# Estimates from a network trained on simulations for materials that may not exist

We ran ML-r²SCAN+rVV10 on BaIF (space group P4/nmm) and found that its hole effective mass mp* is 1.57 mₑ.
When Ti6Cu2NiSn3O24 (space group P21) is calculated with ML-r2SCAN meta-GGA, the E_f is -2.25 eV atom⁻¹.
We ran ML-r²SCAN+rVV10 on VRh3 (111) on top of BaZnOS (010) (remark: this method failed a lab check) and found that its work of separation is 1.53 J m⁻².
We ran ML-r²SCAN+rVV10 on Ge0.22Sb0.38Te0.4 glass (remark: a learned potential made the glass) and found that its elastic modulus (E) is 26.9 GPa.
When neutral V(Zn) in Zn (space group P4132) (Zn-rich) is calculated with ML-r2SCAN meta-GGA, the formation energy E_f is 0.32 eV.
When ThMg34B70 (space group P6/m) is calculated with ML-r2SCAN meta-GGA, the unscreened plasma frequency is 2.61 eV.
We ran an ML model of a learned potential on amorphous Si16Sb11Se73 and found that its mass density (ρ) is 3.95 g/cm3.
When BaRh2Zn (space group R-3m) is calculated with ML-r2SCAN meta-GGA, the estimated band gap is 0.00 eV.
When FeCoB2(0 1 0) (space group P21/m) is calculated with ML-RPBE, the OH adsorption energy using the revised PBE functional of Hammer, Hansen and Nørskov is -0.28 eV.
When V(Mg) in Mg2Cd2Te3S (space group C2) (in the growth that favours it most) is calculated with ML-r²SCAN+rVV10 with HSE06 band edges (remark: further charges may be stable), the defect formation energy with EF halfway between the VBM and CBM is 1.52 eV.
We ran ML-r²SCAN+rVV10 with HSE06 band edges on CoB (001)/CaZn2P2 (0001) (remark: this method failed a lab check) and found that its electron barrier height is 0.83 eV.
When c-BN (100) on top of YGe3 (010) is calculated with ML-r²SCAN+rVV10 (remark: this method failed a lab check), the work of separation is 3.37 J m⁻².
We ran ML-r2SCAN meta-GGA on the (10-17) surface of VMnN2 (space group R-3m) and found that its work function φ is 3.74 eV.
When the HgxZn1−xSe (x = 0.5)/Cd0.125Mg0.875S0.25Te0.75 heterojunction (substrate: GaAs(001)) is calculated with ML-HSE06 + spin-orbit coupling (remark: this method failed a lab check), the ΔEv (Hg0.5Zn0.5Se relative to Cd0.125Mg0.875S0.25Te0.75) is -0.21 eV.
We ran ML-r2SCAN meta-GGA on Dy3Zn3AsP2O3 (space group P-1) (remark: without LO-TO splitting) and found that its highest optical phonon frequency at Γ is 523 cm-1.
When ZnBeSe2 (space group P41212) is calculated with ML-r²SCAN+rVV10, the direction-averaged phonon thermal conductivity of the isotopically pure crystal at 300 K from the Boltzmann transport equation with r2SCAN is 12.7 W/mK.
We ran ML-r²SCAN+rVV10 with HSE06 band edges on BAs (111)B covered by NaI (100) and found that its ΔEv (NaI relative to BAs) is -1.53 eV.
We ran ML-r2SCAN meta-GGA on Tm2Mn3Si5 (space group P4/mnc) and found that its incompressibility is 116 GPa.
We ran ML-r2SCAN meta-GGA on Si0.72Ti0.28O2 glass (remark: a learned potential made the glass) and found that its per-atom formation energy is -2.94 eV atom⁻¹.
We ran ML-r²SCAN with HSE06 band edges on the YTe/H-terminated diamond (110) contact (remark: this method failed a lab check) and found that its electron barrier height is 4.67 eV.
We ran ML-r²SCAN+U on FeMnAsO6 (space group C2/c) (remark: without LO-TO splitting) and found that its highest optical phonon frequency at Γ is 728 cm-1.
We ran ML-r²SCAN+rVV10 on MgYO2 (space group P4/mmm) and found that its estimated band gap is 0.00 eV.
We ran ML-r2SCAN meta-GGA on BaSr2Hf2O7 (space group I4/mmm) (remark: without LO-TO splitting) and found that its highest optical phonon frequency at Γ is 708 cm-1.
We ran ML-r²SCAN+D4 on NiAs2S4(0001) (space group R-3m) and found that its ionization potential (IP) is 5.69 eV.
We ran ML-r²SCAN+rVV10 on IrF3 (10-11) on top of Cu (100), coincidence cell 3 (remark: this method failed a lab check) and found that its work of separation is 2.14 J m⁻².
When K3AlO3(0001) (space group P63/m) is calculated with ML-r2SCAN meta-GGA, the ionization potential (IP) is 3.81 eV.
When Sc3AsO6 (space group P-3m1) is calculated with ML-r2SCAN meta-GGA, the incompressibility is 131 GPa.
We ran ML-r²SCAN+rVV10 with HSE06 band edges on monolayer phosphorene on TiSe2 (remark: this method failed a lab check) and found that its electron barrier height is 1.27 eV.
When a single zinc impurity atom in Ir (space group P63/mmc) is calculated with ML-r2SCAN meta-GGA, the solution energy referenced to the solute's elemental chemical potential is -0.15 eV.
When a single gallium impurity atom in bcc Mg is calculated with ML-r2SCAN meta-GGA, the solution energy referenced to the solute's elemental chemical potential is -0.24 eV.
When monoclinic MoO2 (10-1) on top of BaSnO3 (110) is calculated with ML-r²SCAN+rVV10 (remark: this method failed a lab check), the work of separation is 2.14 J m⁻².
When C8H10CaN8O6 (space group P-1) is calculated with ML-r²SCAN+rVV10, the hole effective mass mp* is 13.6 mₑ.